Source of all values: a machine-learned model estimating the named method's output, not calculations or measurements. Some random noise has been added.

At the surrogate r2SCAN+rVV10 level, the work of separation after relaxation for a film of Ir(001) on Fe2P-type Pd2Si(10-11) with O at an areal density of 11.7 nm^-2 at the interface (remark: this method has passed no lab check, and failed one on pairs that react) is 1.8 J/m².
If you need the work of separation for the Pt(111)/β-gallia-type Ga2O3(100) interface after the addition of Cl impurities at 9.5e14 cm⁻² (remark: not checked against measurements), surrogate r2SCAN gives about 0.2 J/m².
With the surrogate r2SCAN+rVV10 functional, the interfacial work of separation (both surfaces relaxed, impurity retained by the one that binds it more strongly) for an interface holding 0.53 ML of Cl between Co(0001) and Ta2O5(100) (B-type pentoxide structure) (remark: this method failed a lab check: a work of adhesion's change between two substrates) works out to 0.32 J/m2.
Within surrogate r2SCAN+rVV10, the relaxed interfacial work of separation for Cu(001) deposited over Mn at an areal density of 12.9 nm^-2 on FeSi-type CoSi(110) (remark: this method has passed no lab check, and failed one on pairs that react) comes to about 3.9 J/m2.
The entry for the Au(111)-on-bixbyite-type Sc2O3(110) interface carrying 9.5e14 O atoms per square centimetre (remark: not checked against measurements) records the surrogate r2SCAN relaxed separation work (lower of the values for leaving the impurity on the film or on the substrate) as 0.9 J/m2.
Applied to MgO(110) (rock salt structure) coated with Pt(111), with B at 0.38 monolayer coverage at the boundary (remark: not checked against measurements), surrogate r2SCAN gives the relaxed film-substrate work of separation as 2.9 J/m².
Density functional theory with surrogate r2SCAN puts the separation energy per unit area (after relaxation, impurity kept on the side that minimizes the energy) for a layer of Tl(0001) on a substrate of B-ended W2B(001) (CuAl2 structure) with S impurities at 6.5e14 cm⁻² sandwiched between them (remark: not checked against measurements) at 0.2 J/m².
The surrogate r2SCAN+rVV10 prediction for the work of separation of the TiAl(101)/rock salt-type LiCl(110) interface with N at 2/3 monolayer coverage (remark: this method failed a lab check: a work of adhesion's change between two substrates) is 0.6 J/m².
The relaxed film-substrate work of separation for X1 oxyorthosilicate-type La2SiO5(-101) covered first with 12.4 atoms of Si per square nanometre and then with CuPd(110) (remark: this method failed a lab check: a work of adhesion's change between two substrates), according to surrogate r2SCAN+rVV10, is 0.70 J/m².
Method: surrogate r2SCAN+rVV10; property: interfacial work of separation (both surfaces relaxed, impurity retained by the one that binds it more strongly); structure: NiAl(110) on V2C(111) (ζ-Fe2N structure) with C at 9.7 atoms per nm² between them (remark: this method has passed no lab check, and failed one on pairs that react); value: 2.8 J/m2.
Evaluating the relaxed film-substrate work of separation for the Ru(0001)/rutile-type TiO2(110) boundary decorated with N at a coverage of 0.58 ML (remark: this method failed a lab check: a work of adhesion's change between two substrates) with surrogate r2SCAN+rVV10 gives 0.5 J/m².
[surrogate r2SCAN+rVV10] The work of separation (relaxed separated slabs minus the joined interface, per unit area, with the impurity on its preferred side) for an interface holding Ti at an areal density of 8.2 nm^-2 between Ag(001) and anti-rutile-type Ti2N(101) (remark: this method has passed no lab check, and failed one on pairs that react) is about 3.2 J/m2.
Surrogate r2SCAN puts the relaxed interfacial work of separation for Ta-ended TaB2(0001) (aluminium diboride structure) coated with Cu(001), with 3.8 atoms/nm² of N at the boundary (remark: not checked against measurements) at about 2.9 J/m².
If surrogate r2SCAN is used for an overlayer of Ru(0001) on Ni2B(101) (CuAl2 structure) with 0.70 ML of Cl at the buried interface (remark: not checked against measurements), the resulting work of separation (relaxed, with the impurity staying on whichever surface gives the lower energy) is 0.8 J/m2.
Surrogate r2SCAN+rVV10 predicts the work of separation for Sn(100) bonded to anti-anatase-type Mo2N(101) with 13.1 C atoms per square nanometre in between (remark: this method has passed no lab check, and failed one on pairs that react) to be 0.43 J/m2.
With the surrogate r2SCAN functional, the relaxed film-substrate work of separation for the Pb(001)/caesium chloride-type RuSi(110) interface after the addition of 1.1e15 atoms/cm² of B (remark: not checked against measurements) works out to about 0.82 J/m2.
We consider the Cu(001)/Al-ended 211 MAX-type V2AlC(0001) stack with 4.0e14 atoms/cm² of H between the layers (remark: this method has passed no lab check, and failed one on pairs that react), for which the surrogate r2SCAN+rVV10 work of adhesion (energy per area to part the interface into relaxed surfaces, leaving the impurity where the energy is lower) is about 3.4 J/m2.
